Surrogate-model predictions

Task: estimate the estimated DFT-HSE06 result for a complex of substitutional Ag and the vanadium interstitial in diamond cubic Si (Fd$\bar{3}$m, cubic).
Answer: E$_b$ (positive if bound) for $\mathrm{Ag_{Si}}$[−] + $\mathrm{vanadium_{i}}$[+] ⇌ ($\mathrm{Ag_{Si}}$-$\mathrm{vanadium_{i}}$)[0] 1.85 eV

Task: estimate the surrogate HSE06 result for Be on Hf's site next to N on O's site in m-HfO2.
Answer: binding energy when E_F lies at the host's own trapped hole's level 2.95 eV

Task: estimate the ML-predicted HSE06 result for the 1NN complex of the S_N substitutional defect with a vacant Ga site in wurtzite GaN.
Answer: complex binding energy, S_N(+1) + v_Ga(0) → S_N–v_Ga(+1) 1.83 eV

Task: estimate the ML-estimated HSE06 result for the N_C-Sn_Si complex in 4H-SiC.
Answer: binding energy (positive if they attract) (N_C(+1) + Sn_Si(0) → N_C–Sn_Si(+1)) 0.15 eV

Task: estimate the ML-HSE06 result for the F_As-F_i complex in zinc-blende GaAs (F-43m).
Answer: binding energy of the pair in charge state -1 1.23 eV

Task: estimate the estimated HSE06 result for Fe replacing an Al atom next to Ge in place of one Al atom in α-Al2O3.
Answer: binding energy (Fermi level at the conduction band's bottom) -0.88 eV

Task: estimate the estimated HSE06 result for the Mg_Ge-Si_Ge complex in rutile GeO2 (P42/mnm).
Answer: binding energy in the neutral charge state 0.39 eV

Q: What does surrogate HSE06 give for the Fe interstitial adjacent to a single Re atom replacing In in bixbyite In2O3?
A: The binding energy (positive if they attract) (Fermi level at the host's own trapped hole's level) is -3.14 eV.

Q: What does ML-HSE06 give for the La_Zr substitutional defect paired with the Fe_i defect at nearest-neighbour distance in monoclinic ZrO2?
A: The binding energy in the neutral charge state is 3.46 eV.

Task: estimate the ML-estimated HSE06 result for a single B atom replacing Sn and the Re_Sn substitutional defect side by side in rutile SnO2.
Answer: binding energy associated with B_Sn(-1) + Re_Sn(+1) → B_Sn–Re_Sn(0) 0.85 eV

Q: What does estimated HSE06 give for a P-for-Si substitution neighboring a vanadium-for-Ge substitution in zincblende SiGe (long-range-ordered alloy)?
A: The E_bind (energy cost of separating the pair) for E_F at the CBM is 0.8 eV.

Task: estimate the estimated HSE06 result for Pd substituting for C next to Sb on the C site in C (Fd-3m).
Answer: binding energy (attraction positive) for Pd_C(-2) + Sb_C(+1) → Pd_C–Sb_C(-1) 3.18 eV

Q: What does ML-predicted HSE06 give for substitutional Te on the Zn sublattice beside La replacing a Zn atom in zinc-blende ZnTe?
A: The binding energy (positive if they attract) (La_Zn(+1) + Te_Zn(+1) → La_Zn–Te_Zn(+2)) is -0.1 eV.

Task: estimate the ML-predicted HSE06 result for N on Se's site next to P on Se's site in 2H-WSe2.
Answer: binding energy of the complex formed via N_Se(0) + P_Se(0) → N_Se–P_Se(0) 0.37 eV

Q: What does ML-estimated HSE06 give for the Si-on-Zn substitution immediately neighbouring substitutional Ti on the Zn site in wurtzite ZnO?
A: The fixed-charge binding energy for Si_Zn(+2) + Ti_Zn(+1) + e⁻ → Si_Zn–Ti_Zn(+2) is -0.46 eV.

Q: What does surrogate HSE06 give for C on La's site next to a vacancy of La in hexagonal La2O3 (P-3m1)?
A: The binding energy (positive if they attract) (C_La(-5) + v_La(-3) → C_La–v_La(-8)) is -1.48 eV.

Q: What does surrogate HSE06 give for a nearest-neighbor pair of a Si atom occupying a B site and Fe on the B site in h-BN (P63/mmc)?
A: The binding energy (positive if they attract) (Fe_B(-1) + Si_B(0) → Fe_B–Si_B(-1)) is 0.79 eV.

Q: What does ML-HSE06 give for a K atom occupying a Ga site next to S in place of one O atom in β-Ga2O3?
A: The binding energy (positive if they attract) (Fermi level at mid-gap) is 1.21 eV.

Task: estimate the ML-estimated HSE06 result for a tin atom occupying a germanium site next to an extra, interstitial fluorine atom in diamond-cubic Ge (Fd-3m).
Answer: neutral-state association energy -0.01 eV

Task: estimate the ML-HSE06 result for the As_O-Si_i pair in α-quartz SiO2.
Answer: binding energy when E_F lies at the valence band's top -0.6 eV

Q: What does surrogate HSE06 give for N at a site normally held by O directly beside substitutional Ba on the Hf site in Hf0.5Zr0.5O2 in hafnia's polar orthorhombic form, with Hf and Zr in alternate (001) planes?
A: The binding energy with pair and constituents neutral is 2.28 eV.

Task: estimate the surrogate HSE06 result for the Si_P-Ti_In complex in ZB InP.
Answer: binding energy (positive if they attract) (between neutral defects) 1.63 eV

Q: What does ML-predicted HSE06 give for substitutional I on the Te site directly beside the Zn_Cd substitutional defect in zinc-blende CdTe?
A: The binding energy for I_Te(+1) + Zn_Cd(0) → I_Te–Zn_Cd(+1) is 0.07 eV.

Q: What does ML-HSE06 give for a complex of In replacing a Ti atom and interstitial Li in anatase TiO2 (I41/amd)?
A: The charge-conserving binding energy for In_Ti(+1) + Li_i(+1) → In_Ti–Li_i(+2) is 0.06 eV.

Task: estimate the ML-HSE06 result for the Ge_Al-Sn_Al pair in zinc-blende AlAs (F-43m).
Answer: pair binding energy (Ge_Al(+1) + Sn_Al(+1) + e⁻ → Ge_Al–Sn_Al(+1)) -0.25 eV

Task: estimate the estimated HSE06 result for Be on the Si sublattice and W on the Zr sublattice side by side in zircon, ZrSiO4.
Answer: pair binding energy at total charge -3 -0.5 eV

Task: estimate the ML-predicted HSE06 result for S substituting for N next to Sn at an Al site in wurtzite AlN.
Answer: binding energy of the pair in charge state 0 1.12 eV

Task: estimate the estimated HSE06 result for Li occupying one Be site and a single Ge atom replacing Be side by side in wurtzite BeO (P63mc).
Answer: energy lowering upon pairing, Ge_Be(-2) + Li_Be(-1) → Ge_Be–Li_Be(-3) -0.86 eV

Task: estimate the ML-estimated HSE06 result for In on Hf's site next to Mg on Hf's site in hafnon, HfSiO4.
Answer: binding energy in the neutral charge state 0.63 eV

Task: estimate the surrogate HSE06 result for the Be_i-Li_i complex in zinc-blende GaSb.
Answer: E_B (neutral) 0.33 eV

Task: estimate the ML-estimated HSE06 result for a complex of S in place of one Se atom and a Cr atom at an interstitial site in zinc-blende ZnSe (F-43m).
Answer: Fermi-level-dependent binding energy at mid-gap 0.16 eV